Estimates, from a fitted model

For each compound: ML-estimated bandgap [eV]; ML-estimated static permittivity; ML-estimated highest zone-center phonon frequency [wavenumbers]
K4MnBr6, 4.96 6.1 180
F-43m Ga0.878In0.122P0.21Sb0.79, 0.78 15.7 339
Pnma VCd2HO5, 3.14 10.6 1910
Pbcn K3RuC6Sb6, 1.67 11.1 1310
Hg0.7Zn0.3Te, 0.28 16.7 176
KGeSbAs2, 0.99 16.3 297
Ca3(B25N4)2, 2.42 10.0 1260
Nb0.06O5Ta1.94, 4.11 43.8 1012